These calculated values have been blurred a little, so none is exact

1. alpha-Al2O3 (R-3c, #167), F_O–Ca_Al: approximate hybrid DFT (HSE06) binding energy (isolated defects minus complex) for Ca_Al^{+1} + F_O^{+1} → (Ca_Al-F_O)^{+2} 0.3 eV
2. monoclinic HfO2 (P21/c), Nb on Hf's site next to interstitial N: approximate hybrid DFT (HSE06) (remark: Nb_Hf–N_i can rearrange into a lower defect; N_i can rearrange into a lower defect) binding energy (isolated defects minus complex) for EF = Ev + Eg/2 0.69 eV
3. diamond cubic Si, Se_Si–S_Si: approximate hybrid DFT (HSE06) binding energy (isolated defects minus complex) for S_Si^{+1} + Se_Si^{0} → (S_Si-Se_Si)^{+1} 2.37 eV
4. β-Ga2O3, H_i–S_O: approximate hybrid DFT (HSE06) binding energy (isolated defects minus complex) for S_O^{+2} + H_i^{+1} → (S_O-H_i)^{+3} -0.2 eV
5. HfZrO4 (Pc), C on O's site next to Sr on Hf's site, an ordered alloy: approximate hybrid DFT (HSE06) binding energy (isolated defects minus complex) for C_O^{0} + Sr_Hf^{-2} → (C_O-Sr_Hf)^{-2} 0.61 eV
6. wurtzite GaN (P63mc, #186), Si_Ga–B_Ga: approximate hybrid DFT (HSE06) binding energy (isolated defects minus complex) for p-type limit, EF = Ev -0.09 eV